The numbers that follow are not calculations or measurements: all are machine-learned estimates of what the specified method would give. Some random noise has been added.

Estimated r²SCAN interface segregation energy for one Ga atom in place of a host Ge atom at the interface of Ge(001) with an overlayer of Hf<sub>5</sub>Si<sub>3</sub> (Mn5Si3 type) (remark: an idealized interface): -0.8 eV.
For reference, the estimated r²SCAN best-site segregation energy (interface minus semiconductor interior) for an interstitial Au atom in the interfacial region of V<sub>3</sub>Ge/Si(110) (remark: an idealized interface) is -3.2 eV.
Estimated r²SCAN predicts the best-site segregation energy for an interstitial Sc atom sitting between the a-SnO<sub>2</sub> film and the Si(001) surface (remark: an idealized interface; a learned potential made the glass) to be -4.9 eV.
Q: What is the estimated HSE06 complex binding energy for neutral pair from neutral constituents (> 0 is attractive) for the N_O–Na_Ce center in ceria (CeO2) (Fm-3m)? A: 0.4 eV.
Checked the estimated r²SCAN dopant segregation energy (positive if the dopant prefers the semiconductor interior to every interface site) for a substitutional B atom at the buried interface of a-In<sub>0.8</sub>Nb<sub>0.2</sub>O<sub>1.7</sub>-covered Si(001) (remark: an idealized interface; a learned potential made the glass) and got about -0.26 eV.
With the estimated HSE06 functional, the binding energy of the added interstitial for an interstitial Ti atom trapped by a complex of one vacancy and three In on adjoining lattice sites in diamond cubic elemental silicon (remark: all defects neutral) works out to 1.7 eV.
As for a substitutional Li impurity paired with a substitutional Se impurity (LiGe–SeGe) in diamond-cubic Ge, the binding energy (positive if they attract) (between neutral defects) with estimated HSE06 comes out at 2.7 eV.
In this work, the binding energy Eb (neutral pair from neutral constituents, energy cost of separating the pair) for a substitutional In impurity at the Al site complexed with a substitutional Sb impurity at the O site in θ-aluminium oxide at the estimated HSE06 level is -0.3 eV.
